Surrogate-model predictions

ML-estimated HSE run on AlN, P on the Al site neighboring vanadium in an interstitial position (remark: shallow levels aren't counted) finished: Ec − ε(-2/-3) = 0.14 eV
ML-predicted HSE run on monoclinic HfO₂, N–Ni defect pair (Nᵢ–Niᵢ) (remark: shallow levels aren't counted) finished: Ec − ε(-2/-3) = 1.61 eV
ML-predicted HSE run on monoclinic ZrO₂, Si on the Zr site neighboring vanadium in an interstitial position (remark: shallow levels aren't counted) finished: Ec − ε(0/-1) = 0.77 eV
ML-estimated HSE run on GaP, Na–H defect pair (Na(Ga)–Hᵢ) (remark: shallow levels aren't counted) finished: Ec − ε(0/-1) = 2.02 eV
ML-estimated HSE run on cubic diamond (C), Bi at a substitutional site neighboring vanadium at a substitutional site (remark: shallow levels aren't counted) finished: Ec − ε(+1/0) = 3.34 eV
ML-estimated HSE run on β-Ga₂O₃ (C2/m, no. 12), Cd–Fe defect pair (Cd(Ga)–Feᵢ) (remark: shallow levels aren't counted) finished: Ec − ε(0/-1) = 0.08 eV
surrogate HSE run on rhombohedral LaAlO₃, C–Na defect pair (C(O)–Na(La)) (remark: shallow levels aren't counted) finished: Ec − ε(-3/-4) = 1.42 eV
ML-HSE run on Ge, Au–Te defect pair (Au(Ge)–Te(Ge)) (remark: shallow levels aren't counted) finished: Ec − ε(0/-1) = 0.11 eV
ML-HSE run on GaAs, C–K defect pair (Cᵢ–Kᵢ) (remark: shallow levels aren't counted) finished: Ec − ε(+1/0) = 0.54 eV
estimated HSE run on Si, Pt–Co defect pair (Pt(Si)–Coᵢ) (remark: shallow levels aren't counted) finished: Ec − ε(0/-1) = 0.28 eV
ML-HSE run on α-quartz SiO₂, As–Li defect pair (As(Si)–Li(Si)) (remark: shallow levels aren't counted) finished: Ec − ε(0/-1) = 4.93 eV
ML-predicted HSE run on α-quartz GeO₂ (P3₁21, no. 152), La–vacancy defect pair (La(Ge)–V(Ge)) (remark: shallow levels aren't counted) finished: Ec − ε(-3/-5) = 0.02 eV